Neural-network predictions for materials that may not exist (not calculations):

Ta$_{3}$Ti$_{4}$Ga$_{2}$CN$_{2}$ [No. 156] by ML-r2SCAN => Drude plasma frequency calculated with r2SCAN 3.25 eV
SrAgBi [Pnma] by ML-r2SCAN+rVV10, from the Fermi surface => average Drude plasma frequency 0.65 eV
CeOs$_{2}$B$_{2}$ [No. 70] by ML-r2SCAN => intraband plasma frequency 2.20 eV
Ta$_{9}$ZnNiPt$_{2}$W [No. 107] by ML-r2SCAN => intraband plasma frequency 3.46 eV